Surrogate-model predictions

- monoclinic ZrO2 [P21/c], In on Zr's site next to P on O's site: estimated HSE06 binding energy (positive if they attract) (In_Zr(-1) + P_O(+7) → In_Zr–P_O(+6)) 1.9 eV
- HfSiO4 [I4_1/amd], zinc substituting for hafnium next to rhenium substituting for silicon: ML-estimated HSE06 binding energy (positive if they attract) (Re_Si(-1) + Zn_Hf(-2) → Re_Si–Zn_Hf(-3)) -0.16 eV
- α-Al2O3 [R-3c], interstitial vanadium atom next to chlorine substituting for oxygen: ML-predicted HSE06 binding energy (positive if they attract) (between neutral defects) 1.93 eV
- rhombohedral LaAlO3 [R-3c], Ag on La's site next to Mg on Al's site: estimated HSE06 binding energy (positive if they attract) (Ag_La(0) + Mg_Al(+1) → Ag_La–Mg_Al(+1)) 0.89 eV
- zinc-blende ZnS, sodium substituting for zinc next to chlorine substituting for sulfur: ML-predicted HSE06 binding energy (positive if they attract) (Cl_S(+1) + Na_Zn(-1) → Cl_S–Na_Zn(0)) 0.87 eV
- beta-Si3N4, scandium substituting for silicon next to scandium substituting for silicon: ML-predicted HSE06 binding energy (positive if they attract) (Sc_Si(-1) + Sc_Si(-1) → Sc_Si–Sc_Si(-2)) -0.72 eV
- diamond (C), interstitial hydrogen atom next to a substitutional silver atom: ML-estimated HSE06 binding energy (positive if they attract) (Ag_C(-1) + H_i(0) → Ag_C–H_i(-1)) 3.47 eV
- HfZrO4 [Pc], S on O's site next to Ta on Hf's site, an ordered alloy: surrogate HSE06 binding energy (positive if they attract) (S_O(0) + Ta_Hf(+1) → S_O–Ta_Hf(+1)) 0.32 eV
- polar orthorhombic HfO2 [Pca2_1], interstitial cobalt atom next to silicon substituting for hafnium: ML-predicted HSE06 binding energy (positive if they attract) (Si_Hf(-2) + Co_i(-2) → Si_Hf–Co_i(-4)) 0.96 eV
- wurtzite AlN [P63mc], As on N's site next to Ga on N's site: ML-estimated HSE06 binding energy (positive if they attract) (As_N(0) + Ga_N(0) → As_N–Ga_N(0)) 0.71 eV
- 2H-WS2, scandium substituting for tungsten next to carbon substituting for sulfur: ML-predicted HSE06 binding energy (positive if they attract) (C_S(-1) + Sc_W(-1) → C_S–Sc_W(-2)) 0.05 eV
- α-quartz SiO2 [P3221], S on O's site next to Sc on Si's site: ML-HSE06 binding energy (positive if they attract) (S_O(+2) + Sc_Si(+1) + h⁺ → S_O–Sc_Si(+4)) 4.94 eV
- InGaZnO4 [P2/m], niobium substituting for indium next to beryllium substituting for gallium, an ordered alloy: ML-HSE06 binding energy (positive if they attract) (Be_Ga(-1) + Nb_In(+2) → Be_Ga–Nb_In(+1)) 0.72 eV
- rock-salt MgO, yttrium substituting for magnesium next to barium substituting for magnesium: ML-HSE06 binding energy (positive if they attract) (Ba_Mg(0) + Y_Mg(0) → Ba_Mg–Y_Mg(0)) 0.13 eV
- diamond cubic Si, interstitial hydrogen atom next to an interstitial iron atom: ML-estimated HSE06 binding energy (positive if they attract) (Fermi level at the conduction band's bottom) 1.11 eV
- h-BN [P6_3/mmc], fluorine substituting for nitrogen next to chlorine substituting for nitrogen: ML-HSE06 binding energy (positive if they attract) (Cl_N(+2) + F_N(+2) → Cl_N–F_N(+4)) -2.61 eV